According to ML-r²SCAN+rVV10 with HSE06 band edges, La on Ca's site in Ca5MgTe6 (C2/m) (remark: further charges may be stable) has a (0/+) defect level above the top of the valence band of 2.29 eV.
At the ML-r²SCAN+rVV10 with HSE06 band edges level, Mg on In's site in Cu2In2Te3S (C2) (remark: further charges may be stable) shows a (0/+) defect level above the top of the valence band of 0.01 eV.
According to ML-DFT-HSE06, a native Sr interstitial in PdSr3O2 (R-3m) (remark: further charges may be stable) has a (0/+) defect level above the top of the valence band of 1.26 eV.
At the ML-r²SCAN with HSE06 band edges level, Al at the Mg position in ordered Mg0.4Zn0.6Se0.2S0.8 (I-4m2) (remark: further charges may be stable) shows a (0/+) defect level above the top of the valence band of 3.46 eV.
According to ML-r²SCAN with HSE06 band edges, Zr at the Y position in SrY2O4 (Pnma) (remark: further charges may be stable) has a (0/+) defect level above the top of the valence band of 4.91 eV.
According to ML-DFT-HSE06, a native O interstitial in ordered Cs0.5Na0.5NO3 (C2/c) (remark: further charges may be stable) has a (0/+) defect level above the top of the valence band of 1.05 eV.
At the ML-r²SCAN with HSE06 band edges level, Nb at the Hf position in HfCe3O8 (I-42m) (remark: further charges may be stable) shows a (0/+) defect level above the top of the valence band of 3.11 eV.
At the ML-DFT-HSE06 level, La at the Ca position in Ca3GeO (Pm-3m) (remark: further charges may be stable) shows a (0/+) defect level above the top of the valence band of 0.42 eV.
At the ML-DFT-HSE06 level, Br at the O position in ordered Hf0.75Ti0.25O2 (P-1) (remark: further charges may be stable) shows a (0/+) defect level above the top of the valence band of 3.62 eV.
At the ML-DD-RSH-CAM level, a H interstitial defect in MgWO4 (P2/c) (remark: further charges may be stable) shows a (0/+) defect level above the top of the valence band of 4.83 eV.
At the ML-DD-RSH-CAM level, Au at the Zn position in ZnSnO3 (R-3) (remark: further charges may be stable) shows a (0/+) defect level above the top of the valence band of 3.33 eV.
At the ML-DFT-HSE06 level, Tb at the Pb position in PbTiO3 (I4/m) (remark: further charges may be stable; 4f levels left out) shows a (0/+) defect level above the top of the valence band of 3.29 eV.
According to ML-DD-RSH-CAM, K at the Ba position in Ba2YSbO6 (Fm-3m) (remark: further charges may be stable) has a (0/+) defect level above the top of the valence band of 1.01 eV.
At the ML-r²SCAN with HSE06 band edges level, Dy at the Ag position in SrAgP (P63/mmc) (remark: further charges may be stable; 4f levels left out) shows a (0/+) defect level above the top of the valence band of 0.74 eV.
At the ML-r²SCAN with HSE06 band edges level, vanadium at the Li position in Li2MgGe (F-43m) (remark: further charges may be stable) shows a (0/+) defect level above the top of the valence band of 0.22 eV.
At the ML-r²SCAN with HSE06 band edges level, an O vacancy in YScO2Se (P21/m) (remark: further charges may be stable) shows a (0/+) defect level above the top of the valence band of 2.31 eV.
At the ML-DD-RSH-CAM level, Cl at the S position in KFeSeS (C2) (remark: further charges may be stable) shows a (0/+) defect level above the top of the valence band of 1.72 eV.
At the ML-DFT-HSE06 level, Ru on Ba's site in Ba3SrZn2W2O12 (R3m) (remark: further charges may be stable) shows a (0/+) defect level above the top of the valence band of 2.16 eV.
According to ML-r²SCAN with HSE06 band edges, Mn at the Te position in AcTeF (P-6m2) (remark: further charges may be stable) has a (0/+) defect level above the top of the valence band of 0.99 eV.
According to ML-DFT-HSE06, W on As's site in FeSn4As4 (P1) (remark: further charges may be stable) has a (0/+) defect level above the top of the valence band of 0.42 eV.
At the ML-DFT-HSE06 level, an O vacancy in Ba2PrSbO6 (Fm-3m) (remark: further charges may be stable; 4f levels left out) shows a (0/+) defect level above the top of the valence band of 2.71 eV.
At the ML-r²SCAN with HSE06 band edges level, a H interstitial defect in calcium ferrite-type SrIn2O4 (remark: further charges may be stable) shows a (0/+) defect level above the top of the valence band of 3.45 eV.
At the ML-DFT-HSE06 level, Br at the O position in Hf3ON3Cl (R-3m) (remark: further charges may be stable) shows a (0/+) defect level above the top of the valence band of 2.84 eV.
According to ML-DFT-HSE06, F at the Se position in RuSe2 (Pa-3) (remark: further charges may be stable) has a (0/+) defect level above the top of the valence band of 0.89 eV.